- C<sub>8</sub>H<sub>12</sub>N<sub>2</sub>O<sub>4</sub> in P-1: ML-DFT (r2SCAN) high-frequency dielectric constant ε<sub>∞</sub> (r2SCAN) 2.63
- Ca<sub>4</sub>Te<sub>3</sub>Se in R3m: ML-r²SCAN and r²SCAN+rVV10 electronic part of the relative permittivity (ε<sub>el</sub>) 3.81
- CaLaAgSe<sub>3</sub> in Pnma: ML-hybrid DFT (HSE06) electronic part of the relative permittivity (ε<sub>el</sub>) 6.69
- K<sub>2</sub>MnSi<sub>4</sub>O<sub>10</sub> in P-1: ML-hybrid DFT (HSE06) electronic part of the relative permittivity (ε<sub>el</sub>) 2.35
- KNpGeO<sub>5</sub> in C2/c: ML-DFT (r2SCAN) high-frequency dielectric constant ε<sub>∞</sub> (r2SCAN) 3.81
- Pb<sub>3</sub>Bi<sub>2</sub>Mo<sub>2</sub>O<sub>12</sub> in Pm: ML-hybrid DFT (HSE06) electronic part of the relative permittivity (ε<sub>el</sub>) 5.32
- Sr<sub>5</sub>Nb<sub>4</sub>V<sub>2</sub>Cu<sub>2</sub>Ge<sub>3</sub>O<sub>29</sub> in R-3: ML-hybrid DFT (HSE06) electronic part of the relative permittivity (ε<sub>el</sub>) 5.08
- CaNb<sub>2</sub>S(P<sub>4</sub>S<sub>13</sub>)(P<sub>2</sub>S<sub>7</sub>) in C2/m: ML-DFT (r2SCAN) electronic part of the relative permittivity (ε<sub>el</sub>) 4.71